compound & space group & theory & Debye temperature [K] \\
\hline
SrHgO$_{2}$ & R-3m, No. 166 & ML-DFT-r2SCAN & 182 \\
TiV2Pt3B4 & Amm2 & ML-DFT-r2SCAN & 492 \\
Ti$_{4}$ZnSnGe$_{2}$ & P-6m2, No. 187 & ML-DFT-r2SCAN & 411 \\
BeAlZnGaO$_{6}$ & C2/c, No. 15 & ML-r²SCAN+U & 625 \\
LaCu$_{2}$Sn & Pmmn, No. 59 & ML-DFT-r2SCAN & 243 \\
TaTiIn5PC4 & P63mc & ML-DFT-r2SCAN & 366 \\
Ni$_{5}$ZnS & Amm2, No. 38 & ML-DFT-r2SCAN & 422 \\
Tl$_{2}$GeTeO$_{6}$ & R3, No. 146 & ML-r²SCAN+rVV10 & 236 \\